Machine-learning estimates, not calculations

| Crystal | Method | Remark | Result |
|---|---|---|---|
| Cmce CoGe2(110) on P6/mmm HfB2(0001) | surrogate r2SCAN+rVV10 | - | work of interfacial separation 4.66 J m-2 |
| orthorhombic Pd₃S(001)/tetragonal CuAlS₂(110) | surrogate r2SCAN+rVV10 | this method failed a lab check: work of separation | work of interfacial separation 1.29 J m-2 |
| rhombohedral NaInS₂(10-11)/trigonal SrMg₂As₂(0001) | surrogate r2SCAN+rVV10 | - | work of interfacial separation 0.67 J m-2 |
| Pm-3m TbMg(100) on Fm-3m PbS(100) | surrogate r2SCAN+rVV10 | this method failed a lab check: work of separation | work of interfacial separation 2.4 J m-2 |
| tetragonal PbTiO₃(100)/rhombohedral RbLaS₂(10-14) | surrogate r2SCAN+rVV10 | - | work of interfacial separation 0.8 J m-2 |
| cubic ScPt₃(111)/cubic LaS(100) | surrogate r2SCAN+rVV10 | - | work of interfacial separation 2.31 J m-2 |
| rhombohedral KNdTe₂(0001)/hexagonal GaS(0001) | surrogate r2SCAN+rVV10 | - | work of interfacial separation 0.23 J m-2 |
| HfO₂(111) (baddeleyite structure) with a Re(0001) overlayer | surrogate r2SCAN+rVV10 | this method failed a lab check: a work of adhesion's change between two substrates | work of separation (WoS) 1.51 J m-2 |
| trigonal AlPO₄(0001)/orthorhombic PdF₄(100) | surrogate r2SCAN+rVV10 | - | work of interfacial separation 1.25 J m-2 |
| trigonal SiTe₂(0001)/hexagonal Ni₃N(0001) | surrogate r2SCAN+rVV10 | - | work of interfacial separation 2.56 J m-2 |
| cubic RbCaF₃(100)/tetragonal AgGaSe₂(101) | surrogate r2SCAN+rVV10 | - | work of interfacial separation 0.56 J m-2 |
| cubic CoAl(100)/delafossite PtCoO₂(11-20) | surrogate r2SCAN+rVV10 | - | work of interfacial separation 3.61 J m-2 |
| orthorhombic CrB(010)/cubic PbSe(100) | surrogate r2SCAN+rVV10 | this method failed a lab check: work of separation | work of interfacial separation 2.24 J m-2 |
| cubic SrF₂(111)/monoclinic HfS₃(001) | surrogate r2SCAN+rVV10 | - | work of interfacial separation 0.29 J m-2 |
| SiC(111)B [F-43m]/trigonal MgBe₂N₂(0001) | surrogate r2SCAN+rVV10 | - | work of interfacial separation 2.43 J m-2 |
| hcp Lu(0001)/cubic Cs₂GeF₆(110) | surrogate r2SCAN+rVV10 | this method failed a lab check: work of separation | work of interfacial separation 0.85 J m-2 |
| hexagonal NbN(10-11)/orthorhombic SrZnO₂(001) | surrogate r2SCAN+rVV10 | this method failed a lab check: work of separation | work of interfacial separation 2.58 J m-2 |
| cubic ZrB₁₂(111)/cubic Cu₃Au(111) | surrogate r2SCAN+rVV10 | - | work of interfacial separation 3.85 J m-2 |
| orthorhombic Nb₅B₆(010)/cubic BP(110) | surrogate r2SCAN+rVV10 | this method failed a lab check: work of separation | work of interfacial separation 3.69 J m-2 |
| P4/nmm LaCuOSe(100) on P63/mmc SrCuAs(10-10) | surrogate r2SCAN+rVV10 | - | work of interfacial separation 1.04 J m-2 |
| D022 NbGa₃(101)/fcc Cu(100) | surrogate r2SCAN+rVV10 | - | work of interfacial separation 2.99 J m-2 |
| orthorhombic CaTiO₃(001)/eulytite-type Bi₄Ge₃O₁₂(110) | surrogate r2SCAN+rVV10 | - | work of interfacial separation 1.25 J m-2 |
| Cmcm HfTe5(010) on Im-3m Fe(111) | surrogate r2SCAN+rVV10 | - | work of interfacial separation 1.57 J m-2 |
| cubic Fe(110)/cubic GaAs(111)A | surrogate r2SCAN+rVV10 | this method failed a lab check: work of separation | work of interfacial separation 2.48 J m-2 |